The following values are all machine-learning estimates of the named functional's results, rather than calculations or measurements. Some random noise has been added.

In ML-predicted r2SCAN, the best-site segregation energy (interface minus semiconductor interior) associated with an extra Co atom between lattice sites at the plane of contact between HfGe2 (C49) and Si(110) (remark: an idealized interface) is about -2.1 eV.
The ML-predicted HSE06 result for the neutral-pair binding energy (positive when the pair is more stable than its separate neutral parts) of the O-on-F substitution in the first coordination shell of Si at a site normally held by F in fluorite CaF2 is about 3.2 eV.
The ML-predicted HSE06 data give the pair dissociation energy (energy needed to split the neutral pair into isolated neutral defects) for one vanadium atom in place of a host La atom and N occupying one O site side by side in La2O3 (P-3m1) as about 4.35 eV.
Q: What is the ML-predicted HSE06 pair binding energy for SnO containing a single vanadium atom replacing Sn and one N atom in an interstitial position as nearest neighbours (remark: all defects neutral)? A: about 3.0 eV.
The ML-predicted r2SCAN segregation energy (final minus initial energy as the dopant leaves the semiconductor interior for the best interface site) for the amorphous Al0.9Mg0.1O1.45/SiGe(001) heterointerface hosting an interstitial Li atom (remark: an idealized interface; a learned potential made the glass) is -2.39 eV.
Next is one vanadium atom in place of a host W atom in the first coordination shell of the W monovacancy in bulk 2H-WS2, where ML-predicted HSE06 puts the neutral complex binding energy at 0.25 eV.
Evaluating the neutral binding energy (referenced to the two isolated neutral defects, positive if pairing is favoured) for the P_Si substitutional defect in the first coordination shell of one Mn atom in place of a host Si atom in silicon with ML-predicted HSE06 gives about 2.27 eV.
Based on ML-predicted r2SCAN, the relaxed work of separation (impurity left on the energetically preferred surface) for a layer of Na(110) on a substrate of CrB-type TaB(111) with 1.40 ML of F sandwiched between them (remark: not checked against measurements) is estimated at about 0.9 J/m².
